# Predictions of a model fitted to DFT for possibly hypothetical materials (not simulated directly)

FeNb3O9 (space group P21/m) | ML-r²SCAN | distance to the next valence band 0.002 eV